| formula | symmetry | system | method | remark | result |
|---|---|---|---|---|---|
| Ta₈As | Pca2₁, no. 29 | - | ML-r2SCAN meta-GGA | - | electron-phonon resistivity at 300 K 130 micro-ohm cm |
| SbAsSe3 | Pnma | interstitial H | an ML model of the study of a defect (r²SCAN+rVV10, against HSE06's band edges) | further charges may be stable | ΔEf of the defect at midgap under optimal growth conditions for its formation 1.11 eV |
| amorphous Al₁₅.₄Sn₁₀.₈In₈.₅Zn₃.₉O₆₁.₄ | - | - | ML-r2SCAN meta-GGA | a learned potential made the glass | static relative permittivity 12.6 |
| amorphous Si₃₀.₂Lu₃.₇O₆₆ | - | - | ML-r²SCAN+rVV10 | a learned potential made the glass | ΔE_form -3.03 eV/atom |
| interface of Sr₀.₅Pb₀.₅Sn₀.₇₅Ti₀.₂₅O₃ with KₓAg₁₋ₓSbO₃ (x = 0.5), strained to SrSnO₃ (001) | - | - | an ML model of a dielectric-dependent hybrid+SOC | this method failed a lab check | CBO (K₀.₅Ag₀.₅SbO₃ relative to Sr₀.₅Pb₀.₅Sn₀.₇₅Ti₀.₂₅O₃) -2.97 eV |
| interface of AlₓGa₁₋ₓSb (x = 0.5625) with InₓAl₁₋ₓAs (x = 0.75), strained to InAs₀.₉₃₇₅Sb₀.₀₆₂₅ (001) | - | - | ML-HSE06+SOC | this method failed a lab check | VBO (Al₀.₅₆₂₅Ga₀.₄₃₇₅Sb relative to In₀.₇₅Al₀.₂₅As) 0.40 eV |
| HfAuPd₂ | P3̄m1, no. 164 | - | ML-r2SCAN meta-GGA | - | B0 173 GPa |
| YCuSrTe₂Se | Cmcm, no. 63 | - | ML-r²SCAN+rVV10 | - | E_form -1.55 eV/atom |